Task: estimate the ML-r²SCAN+U result for NiAl8W7O32 (space group C2).
Answer: shear modulus μ 130 GPa

Task: estimate the ML-r2SCAN result for the (103) facet of Li3Al3N4 (space group I-42m).
Answer: γ_surf 1.8 J/m²

Task: estimate the ML-HSE06+SOC result for the zinc telluride/In0.1875Al0.8125As0.5Sb0.5 interface, coherently strained to (001)-oriented InP (remark: this method failed a lab check).
Answer: band offset CBM(In0.1875Al0.8125As0.5Sb0.5) − CBM(ZnTe) -0.4 eV

Q: What does ML-HSE06 give for a native thallium interstitial in thallium oxyfluoride (space group R-3m) (remark: further charges may be stable)?
A: The ε(0/-) − Ev is 1.9 eV.

Task: estimate the ML-r²SCAN+rVV10 result for trigonal magnesium chloride (0001)/anti-Ruddlesden–Popper Ca4Bi2O(001), lattice match 2 (remark: this method failed a lab check).
Answer: work per unit area to separate the interface into two free surfaces 0.2 J/m²

Task: estimate the ML-r²SCAN with HSE06's shift result for non-crystalline 57.6Al2O3·30.5HfO2·11.9Ga2O3 (remark: a learned potential made the glass; this method failed a lab check).
Answer: estimated Tauc optical gap 5.4 eV

Task: estimate the ML-r2SCAN result for BeMnV2O7 (space group P21/c).
Answer: r2SCAN electronic dielectric constant 4.8

Task: estimate the ML-r2SCAN result for Ca2TaNiPd3Pt3 (space group P-62m).
Answer: free-carrier plasma frequency 3.1 eV

Task: estimate the ML-HSE06+SOC result for the Zn0.4375Cd0.5625Se/Hg0.1875Cd0.6875Mg0.125S0.875Se0.125 interface, coherently strained to (001)-oriented Zn0.4375Cd0.5625Se (remark: this method failed a lab check).
Answer: band offset CBM(Hg0.1875Cd0.6875Mg0.125S0.875Se0.125) − CBM(Zn0.4375Cd0.5625Se) -0.3 eV

Task: estimate the ML-r²SCAN+rVV10 with HSE06 band edges result for ML bismuth oxyiodide supported on tungsten(110) (remark: this method failed a lab check).
Answer: Schottky barrier height for electrons -0.6 eV

Task: estimate the ML-r²SCAN+U result for Hf7Ti2Pt7O32 (space group P-4m2).
Answer: bulk modulus K 236 GPa

Task: estimate the ML-r²SCAN+rVV10 result for non-crystalline Zr0.89Sc0.11O1.439N0.337 (remark: a learned potential made the glass).
Answer: Young's modulus of elasticity 146 GPa

Q: What does ML-r²SCAN+U give for Li3FeO6 (space group C2/m)?
A: The E_form is -1.3 eV per atom.

Task: estimate the ML-r2SCAN result for Cu2InBS4 (space group I-4).
Answer: electronic dielectric constant 7.8

Task: estimate the ML-r²SCAN with HSE06 band edges result for the zinc selenide (110)–ruthenium diboride interface (remark: this method failed a lab check).
Answer: Schottky barrier height for electrons 0.7 eV

Task: estimate the ML-r2SCAN result for Tl3SnO6 (space group Ia-3).
Answer: estimated bandgap 0.0 eV